A machine-learned model estimated all of the following values to approximate the stated functional; they are not calculations or measurements. Some random noise has been added.

Using estimated r²SCAN, we find that the best-site segregation energy (interface minus semiconductor interior) for an interstitial Au atom at the Si(001) face beneath a layer of YNi (remark: an idealized interface) is -3.6 eV.
Method: estimated r²SCAN; property: solute segregation energy (energy with the dopant at its preferred interface site less that with it in the semiconductor); structure: ZrSi2 on Si(110) with the N-on-Si substitution at the interface (remark: an idealized interface); value: -2.1 eV.
In this work, the solute segregation energy (energy with the dopant at its preferred interface site less that with it in the semiconductor) for an interface between Pt3Si (cementite type) and Ge(111) containing interstitial Mn (remark: an idealized interface) at the estimated r²SCAN level is -3.1 eV.
Estimated interfacial segregation energy for the K/Si(111) interface with the Ge-on-Si substitution (remark: an idealized interface) (estimated r²SCAN): -0.40 eV.
Result for one N atom in place of a host Si atom at the interface of ScSn2 (relaxed from COD 2003934) on Si(110) (remark: an idealized interface), estimated r²SCAN level, bulk-to-interface segregation energy: -2.47 eV.
Checked the estimated r²SCAN dopant segregation energy (positive if the dopant prefers the semiconductor interior to every interface site) for an extra Ni atom between lattice sites at the interface between Sc (hcp) and SiGe(110) (remark: an idealized interface) and got -1.2 eV.
Estimated r²SCAN best-site segregation energy for Mg substituting for Si located at the Si(001)/a-Lu0.8Ti0.2O1.6 boundary (remark: an idealized interface; a learned potential made the glass): -1.5 eV.
The short answer is that the estimated r²SCAN energy of segregation (dopant at the optimal interface site minus dopant in the semiconductor) for the YRh (relaxed from COD 2310893)/Si(001) heterointerface hosting N on the Si sublattice (remark: an idealized interface) is -2.38 eV.
Next is the C-on-Si substitution sitting between the HfN film and the Si(001) surface (remark: an idealized interface), where estimated r²SCAN puts the best-site segregation energy (interface minus semiconductor interior) at about -0.2 eV.
Question: For the Sn/Si(110) interface with P on a host lattice site (remark: an idealized interface), what is the minimum segregation energy (interface minus semiconductor interior, at the most favourable site) in estimated r²SCAN? Answer: -1.0 eV.
Estimated r²SCAN interface segregation energy (lowest-energy interface site minus semiconductor bulk site) for In on the Si sublattice at the interface of Si(110) with an overlayer of TaIr3 (remark: an idealized interface): about -1.8 eV.
Applied to one O atom in an interstitial position at the buried interface of Mg-covered Si(001) (remark: an idealized interface), estimated r²SCAN gives the segregation energy (minimum dopant energy over interface sites minus its energy within the semiconductor) as -1.9 eV.
If you need the bulk-to-interface segregation energy for Cu at an interstitial site at the interface of Si(111) with an overlayer of Pt2Si (ThH2 type) (remark: an idealized interface), estimated r²SCAN gives about -1.3 eV.
Using estimated r²SCAN, we find that the segregation energy (minimum dopant energy over interface sites minus its energy within the semiconductor) for one Mg atom in place of a host Si atom at the buried interface of RhIn-covered Si(001) (remark: an idealized interface) is about -3.6 eV.
The estimated r²SCAN result for the bulk-to-interface transfer energy (dopant energy at the best interface site minus that in the semiconductor) of an interface between Ta and Si(001) containing a single Ti interstitial (remark: an idealized interface) is -3.0 eV.
As for one Co atom in an interstitial position in the interfacial region of In/Ge(111) (remark: an idealized interface), the solute segregation energy (energy with the dopant at its preferred interface site less that with it in the semiconductor) with estimated r²SCAN comes out at -1.99 eV.
For an extra vanadium atom between lattice sites at the junction of Ag (fcc) and Ge(110) (remark: an idealized interface), we find the estimated r²SCAN bulk-to-interface segregation energy to be -1.8 eV.
The predicted interface segregation energy for a substitutional C atom at the interface between La4Rh3 and Si(111) (remark: an idealized interface), using estimated r²SCAN, is -0.95 eV.
